In place of calculations or measurements, all entries below give a machine-learned model's estimate of what the named method would yield. Some random noise has been added.

What does estimated HSE06 give for the pair binding energy (neutral charge states, negative if unbound) of the In-on-Si substitution next to a single Hf atom replacing Ge in SiGe (F-43m)? 0.1 eV.
For reference, the estimated HSE06 complex binding energy (sum of the two neutral formation energies minus that of the neutral pair) for the N_i defect and the H_S substitutional defect on neighbouring sites in WS2 (P63/mmc) is about 3.71 eV.
The table lists the estimated HSE06 defect-pair binding energy for Cr occupying one B site and a vacant B site in adjacent positions in the zinc-blende BAs lattice (remark: all defects neutral) as 1.0 eV.
The estimated r2SCAN functional places the solute segregation energy (energy with the dopant at its preferred interface site less that with it in the semiconductor) for a substitutional S atom at the buried interface of V3Ge-covered Si(111) (remark: an idealized interface) at about -2.61 eV.
For a system consisting of the Au(111)/B-type pentoxide-type Nb2O5(111) boundary decorated with 8.9e14 S atoms per square centimetre (remark: this method failed a lab check: a work of adhesion's change between two substrates), the estimated r2SCAN+rVV10 relaxed separation work (lower of the values for leaving the impurity on the film or on the substrate) is 0.57 J/m².
Here the interstitial binding energy (relative to the existing neutral cluster and a distant neutral interstitial, positive if bound) for the complex formed when an extra Al atom between lattice sites joins a cluster of three In substituted next to a vacancy in germanium is given by estimated HSE06 as 2.67 eV.
